Surrogate-model predictions

YF3 (Pnma), +3 state of Cr on interstitial sites, orthorhombic / ML-estimated r2SCAN / migration energy: 1.81 eV
NiSi (Pnma), vacancy-mediated Al diffusion, orthorhombic, on Si's site, paired with a vacancy of Si / ML-r2SCAN / migration barrier: 1.61 eV
ZnTe (F-43m), 0 state of mobile interstitial S, zinc-blende / ML-r2SCAN / activation energy for migration: 0.58 eV
diamond, Br atom at an interstitial site in the +3 charge state / surrogate HSE06 / energy barrier for diffusion (excluding formation): 5.17 eV
rhombohedral LiTaO3, interstitially diffusing Mn, q = 0 / surrogate r2SCAN / kinetic barrier to long-range diffusion: 0.95 eV
SiGe, Ba(i) in charge state +2, ordered zinc-blende / ML-HSE06 / hopping barrier for long-range diffusion: 1.53 eV
wurtzite ZnO, Mn substituting Zn and migrating via a Zn vacancy in charge state +1 / ML-predicted r2SCAN / diffusion barrier: 1.49 eV
θ-Al2O3, +2 state of S atom at an interstitial site / ML-predicted r2SCAN / kinetic barrier to long-range diffusion: 0.84 eV
HfO2 (Pca21), In_int^+1, polar orthorhombic / estimated r2SCAN / migration enthalpy: 1.62 eV
Sc2O3, Sb_Sc-V_Sc pair in the -3 charge state, bixbyite / estimated r2SCAN / migration energy: 2.68 eV
SiC (P63mc), As_i with charge -1, 4H / estimated HSE06 / migration barrier: 1.75 eV
InGaZnO4 (P2/m), Ar atom at an interstitial site with charge 0, ordered crystalline / ML-r2SCAN / long-range migration barrier: 1.09 eV
silicon, W_int^+1 / surrogate r2SCAN / energy barrier for diffusion (excluding formation): 1.79 eV
BAs (F-43m), Br interstitial in the +1 charge state, zinc-blende / ML-estimated r2SCAN / migration energy: 1.99 eV
GeO2 (P42/mnm), Pt interstitial carrying total charge 0, rutile / surrogate r2SCAN / migration barrier: 0.8 eV
cuprite cuprous oxide (Pn-3m, no. 224), interstitial vanadium diffusion, q=+5 / surrogate hybrid DFT (HSE06) / migration barrier: 1.1 eV
HfSiO4 (I41/amd), vanadium migration by the interstitial mechanism, zircon-type, charge +3 / estimated r2SCAN meta-GGA / migration barrier: 0.69 eV
TiC (Fm-3m), W migration by the vacancy mechanism, rock-salt, on Ti's site, paired with a vacancy of Ti / estimated r2SCAN / migration barrier: 5.57 eV
TiO2 (I41/amd), vacancy-assisted Re on Ti sites (with V_Ti) with charge -1, anatase / ML-HSE06 / migration barrier: 2.88 eV
La2O3, mobile interstitial Cl, q = +1, hexagonal / ML-predicted HSE06 / kinetic barrier to long-range diffusion: 1.25 eV
SnO (P4/nmm), arsenic migration by the interstitial mechanism, tetragonal, charge +3 / ML-predicted r2SCAN / diffusion barrier: 1.08 eV
ZnSe (F-43m), substitutional C on the Se sublattice diffusing with a Se vacancy carrying total charge +2, zinc-blende / ML-predicted r2SCAN / migration barrier: 1.65 eV
GaAs (F-43m), vanadium migration by the interstitial mechanism, zinc-blende, charge +3 / ML-estimated HSE06 / migration barrier: 1.34 eV
Y2O3 (Ia-3), Si hopping via vacancies, bixbyite, on O's site, paired with a vacancy of O, charge 0 / ML-predicted HSE06 / long-range migration barrier: 2.47 eV
MgO (Fm-3m), interstitial Sb diffusion, rock-salt, charge +1 / surrogate r2SCAN / long-range migration barrier: 0.94 eV
AlAs (F-43m), Sb_Al + V_Al complex with charge -1, zinc-blende / ML-predicted r2SCAN / long-range migration barrier: 2.1 eV
β-Ga2O3, Pt_i^+4 / surrogate HSE06 / energy barrier for diffusion (excluding formation): 1.76 eV
hcp Co, Ca_Co–V_Co complex / ML-estimated r2SCAN / migration enthalpy: 1.25 eV
SrTiO3 (I4/mcm), N(O) diffusing via V(O), q = +3, tetragonal / ML-predicted r2SCAN / long-range migration barrier: 1.05 eV
bulk hexagonal BN, Ru on interstitial sites in charge state +1 / estimated r2SCAN / migration barrier: 0.42 eV
zinc-blende CdTe, interstitial N atoms carrying total charge +1 / ML-estimated HSE06 / energy barrier for diffusion (excluding formation): 0.98 eV
Ge (Fd-3m), Hf migration by the interstitial mechanism, diamond-cubic, charge +1 / estimated HSE06 / activation energy for migration: 1.89 eV